Estimated by a model fitted to DFT

According to surrogate r2SCAN+rVV10, tetragonal CrO2(100) on orthorhombic SrCO3(100) (remark: this method failed a lab check: work of separation) has an ideal work of separation (W_sep) of 1.07 J/m^2.

According to surrogate r2SCAN+rVV10, the Pd(111)/LiTaO3(11−20) (lithium niobate structure) interface (remark: this method failed a lab check: a work of adhesion's change between two substrates) has a separation work of 1.16 J/m^2.

According to surrogate r2SCAN+rVV10, cubic YH2(111) on tetragonal Zr2Ni(110) has an ideal work of separation (W_sep) of 2.04 J/m^2.

At the surrogate r2SCAN+rVV10 level, cubic NbRuSb(100) on cubic RuSe2(100) shows an ideal work of separation (W_sep) of 2.27 J/m^2.